# Surrogate-model predictions

When SrPt4Sn12 [Im-3] is calculated with ML-r2SCAN, the plasma energy ħω_p is 3.26 eV.

We ran ML-r2SCAN, from the Fermi surface on Ba₅Ca [C2/m, No. 12] and found that its mean plasma frequency is 1.59 eV.